Task: estimate the ML-r2SCAN with HSE06 band edges result for the ZrCr<sub>2</sub>/InAlP<sub>2</sub>(001) contact (remark: this method failed a lab check).
Answer: Schottky barrier height for electrons 0.9 eV

Task: estimate the ML-DFT (r2SCAN) result for crystalline AlHf on amorphous HfO2 with 2 O/nm² between them (remark: a learned potential made the glass; this method failed a lab check).
Answer: metal gate effective work function 3.6 eV

Q: What does ML-r2SCAN with HSE06 band edges give for the Au<sub>2</sub>Pb/4H-SiC(0001) contact (remark: this method failed a lab check)?
A: The Schottky barrier height for electrons is 1.6 eV.

Task: estimate the ML model of the study of a defect (r2SCAN, against HSE06's band edges, with one trapped carrier's self-interaction removed) result for a Zr substitutional on Al (Zr<sub>Al</sub>) in ordered AlSb<sub>0.125</sub>As<sub>0.875</sub> (F-43m, no. 216) (remark: further charges may be stable).
Answer: defect formation enthalpy at mid-gap E<sub>F</sub> under the growth conditions most favourable to the defect 2.0 eV

Q: What does ML-r2SCAN+rVV10 give for a-Ta<sub>2</sub>O<sub>5</sub>-SiO<sub>2</sub> (molar ratio 60:40) (remark: a learned potential made the glass)?
A: The E<sub>form</sub> is -3.0 eV atom⁻¹.

Q: What does ML-DFT (r2SCAN) give for Na<sub>6</sub>OF<sub>5</sub> (C2/m, no. 12)?
A: The predicted bandgap is 2.5 eV.

Task: estimate the ML-DFT (r2SCAN) result for a (011)-oriented Ru<sub>3</sub>B surface (Pnma, no. 62).
Answer: E<sub>ads</sub>(Cl) from r2SCAN -1.7 eV

Q: What does ML-DFT (r2SCAN) give for NbCrPt2 (P41)?
A: The K<sub>0</sub> is 214 GPa.